crystal; space group; case; theory; remark; result
GaAsSb (Sb content 25%)/InAlAs (In content 31.25%) heterojunction, (001) orientation, at the in-plane lattice constant of GaAs; -; -; ML-HSE06+SOC; this method failed a lab check; conduction band lineup (In0.3125Al0.6875As measured from GaAs0.75Sb0.25) 0.17 eV
non-crystalline In0.46Si0.22Sb0.32; -; -; ML-r2SCAN; a learned potential made the glass; static dielectric constant ε0 26.8
cubic Pd16S7 (110) on a tetragonal SnO2 (100) substrate; -; -; ML-r2SCAN+rVV10; this method failed a lab check; interface separation energy 1.24 J/m²
tetragonal Ra2Y2HfO7; P42/ncm; -; ML-r2SCAN0; without LO-TO splitting; highest Γ-point phonon frequency 782 cm-1
Tc3Ca gate on Al2O3; -; -; ML-r2SCAN; a learned potential made the glass; work per unit area to separate the interface without relaxation 2.22 J/m²
monoclinic Sc3Be2Ag3W8O32; Cc; (11-1) surface; ML-r2SCAN; -; ionization potential (IP) 6.82 eV
non-crystalline Ge0.33Sb0.41Te0.26; -; -; ML-r2SCAN+rVV10; a learned potential made the glass; Young's modulus 34.1 GPa
monoclinic KAgCdS2; P2/c; -; ML-r2SCAN+rVV10; -; modulus of rigidity (G) 10.7 GPa
O in Al at 450 K; -; -; ML-r2SCAN; -; grain boundary segregation free energy -0.35 eV
tetragonal SrZrO3; P4mm; neutral Zr vacancy (VZr), in the zirconium-rich limit; ML-r2SCAN; -; defect formation enthalpy ΔHf 15.76 eV
orthorhombic RbAg2CaF5; Immm; -; ML-r2SCAN; -; hole effective mass 3.3 m0
rhombohedral Th3OsTe2; R3; (11-26) surface; ML-RPBE; -; work function 3.19 eV
trigonal BaRh2Ga3; P-31c; -; ML-PBEsol; -; predicted electronic band gap 0.00 eV
Rh (001) coating on LiGaO2 (010); -; -; ML-r2SCAN+rVV10 with HSE06 band edges; -; φBn 1.86 eV
tetragonal LaMnCrO6; I41/a; -; ML-r2SCAN; -; modulus of rigidity (G) 48.2 GPa
largely disordered Pb3Tl on amorphous SiO2; -; -; ML-r2SCAN; a learned potential made the glass; work per unit area to separate the interface without relaxation 0.12 J/m²